Machine-learning estimates for real and hypothetical materials (not simulated directly)

Ti3Ir2Co3 (P-62m); ML-r2SCAN; G 88 GPa
Ba2AcPuO6 (P21/c); ML-r²SCAN+U; bulk elastic modulus 103 GPa
a-TeO2-La2O3-Al2O3 (molar ratio 79.5:17.5:3); ML-r²SCAN+rVV10 (remark: a learned potential made the glass); Young's modulus 46.3 GPa
CuMg2GaS4 (I-42m), O(S) center; ML-HSE06 (remark: further charges may be stable); (0/-) CTL above the VBM 3.07 eV
NaTbP2Se6 (P-1), (001) surface, from the bulk band edges; ML-r2SCAN (remark: 4f levels left out); ionization potential (IP) 5.91 eV
a-S43Se31Hf26; ML-r²SCAN with HSE06's shift (remark: a learned potential made the glass; this method failed a lab check); predicted Tauc bandgap Eg 2.16 eV
Mg14CaNiO16 (Pmmm); ML-r²SCAN+U; predicted energy band gap 3.89 eV
C14H14N2O4Zn (P-1); ML-r²SCAN and r²SCAN+rVV10; low-frequency dielectric constant 4.18